Machine-learning estimates for real and hypothetical materials (not simulated directly):

1. orthorhombic PtHfSi2 [Cmcm]: ML-r2SCAN meta-GGA stiffness matrix element C11 251 GPa
2. tetragonal ZnFeSc2 [P4/mmm]: ML-r2SCAN meta-GGA stiffness matrix element C11 113 GPa
3. trigonal GaZrTiN [P3]: ML-r2SCAN meta-GGA stiffness matrix element C11 296 GPa
4. Sr2LaTaO6 [P21/c]: ML-r2SCAN meta-GGA stiffness matrix element C11 207 GPa
5. rhombohedral InZn3Pd4 [R-3m]: ML-r2SCAN meta-GGA stiffness matrix element C11 222 GPa
6. RbSCN [P21/c]: ML-r²SCAN+rVV10 stiffness matrix element C11 23 GPa
7. rhombohedral MoSc6S12 [R-3]: ML-r2SCAN meta-GGA stiffness matrix element C11 110 GPa
8. Sc3Ni2Ir [P4/mmm]: ML-r2SCAN meta-GGA stiffness matrix element C11 210 GPa
9. orthorhombic AlHf [Pmma]: ML-r2SCAN meta-GGA stiffness matrix element C11 201 GPa
10. monoclinic CaTa16TeIr2Au4 [C2]: ML-r2SCAN meta-GGA stiffness matrix element C11 324 GPa
11. orthorhombic Mg2CuIn [Cmcm]: ML-r2SCAN meta-GGA stiffness matrix element C11 99 GPa
12. monoclinic calcium metaborate dihydrate (CaB2O2(OH)4) [C2/c]: ML-r2SCAN meta-GGA stiffness matrix element C11 139 GPa
13. AlO(OF) [Pnma]: ML-r²SCAN+U stiffness matrix element C11 292 GPa
14. LaPt4Ge [Cmmm]: ML-r2SCAN meta-GGA stiffness matrix element C11 246 GPa
15. rhombohedral Cr4Cu3ZnO12 [R-3m]: ML-r²SCAN+U stiffness matrix element C11 387 GPa
16. trigonal Pd2TbCaAs2 [P-3m1]: ML-r2SCAN meta-GGA stiffness matrix element C11 187 GPa
17. orthorhombic ordered Y2Te1.5Se1.5 [P212121]: ML-r²SCAN+rVV10 stiffness matrix element C11 94 GPa
18. monoclinic RuAs3O9 [C2/c]: ML-r2SCAN meta-GGA stiffness matrix element C11 98 GPa
19. orthorhombic Nb2ZrC3 [Immm]: ML-r2SCAN meta-GGA stiffness matrix element C11 560 GPa
20. tetragonal ordered Ta2.5Nb2.5TiMn4 [P4/mbm]: ML-r2SCAN meta-GGA stiffness matrix element C11 418 GPa
21. monoclinic ordered CsRbMo0.5W0.5O4 [C2/m]: ML-r²SCAN+rVV10 stiffness matrix element C11 44 GPa
22. tetragonal Y2O6Se [I41/acd]: ML-r2SCAN meta-GGA stiffness matrix element C11 202 GPa
23. rhombohedral Mn2Ta5 [R-3m]: ML-r2SCAN meta-GGA stiffness matrix element C11 351 GPa
24. monoclinic La6Sb5P [C2/m]: ML-r²SCAN+rVV10 stiffness matrix element C11 105 GPa